Source of all values: a machine-learned model estimating the named method's output, not calculations or measurements. Some random noise has been added.

For a system consisting of one Pt atom in place of a host Al atom in the first coordination shell of the vanadium-on-Al substitution in AlN (P63mc), the ML-HSE06 neutral-pair binding energy (positive when the pair is more stable than its separate neutral parts) is 1.3 eV.
What does ML-HSE06 give for the binding energy of the added interstitial of interstitial Cu bound to a vacancy decorated with two Se on adjacent substitutional sites in germanium (remark: all defects neutral)? about 2.85 eV.
The value we adopt for the ML-HSE06 capture energy (drop in energy on adding one neutral interstitial to the neutral cluster) of a single N interstitial trapped by the vacancy-dopant cluster Se4V in germanium is 1.4 eV.
For the segregation energy (dopant energy at the best interface site minus that inside the semiconductor) for interstitial Nb at the Si(001) face beneath a layer of Bi (arsenic type) (remark: an idealized interface), the ML-r2SCAN value is -0.1 eV.
For the binding energy (cost of moving the two defects far apart, all species neutral) for a defect pair in Ge (Fd-3m) with O on the Ge sublattice next to the Hf_i defect, the ML-HSE06 value is 3.29 eV.
For the neutral binding energy (referenced to the two isolated neutral defects, positive if pairing is favoured) of the Cl-on-Ge substitution and the Te-on-Ge substitution side by side in Ge (Fd-3m), ML-HSE06 yields about 2.1 eV.
Next is interstitial Ta added to the vacancy-dopant cluster Sn2V in Ge (Fd-3m) (remark: all defects neutral), where ML-HSE06 puts the interstitial trapping energy at 2.70 eV.
For the pair stabilization energy (energy saved by combining two neutral defects into a neutral complex) of interstitial Mn immediately neighbouring Cl substituting for Ge in germanium, ML-HSE06 yields about 1.9 eV.
For Al on a host lattice site sitting between the amorphous Si0.7Ge0.3O2 film and the Si(001) surface (remark: an idealized interface; a learned potential made the glass), we find the ML-r2SCAN best-site segregation energy to be -2.3 eV.
ML-HSE06 predicts the binding energy (neutral pair relative to its separate neutral parts, positive if bound) for the Nb interstitial directly beside an interstitial C atom in La2O3 to be 4.5 eV.
The value we adopt for the ML-r2SCAN work of separation (relaxed, with the impurity staying on whichever surface gives the lower energy) of the W(110)/HfO2(-111) (baddeleyite structure) stack with S at an areal density of 9.2 nm^-2 between the layers (remark: not checked against measurements) is about 0.06 J/m².
Note on Be on the Zn sublattice and the Zn monovacancy on neighbouring sites in ZnO (P63mc): binding energy (cost of moving the two defects far apart, all species neutral) with ML-HSE06 is about 0.6 eV.
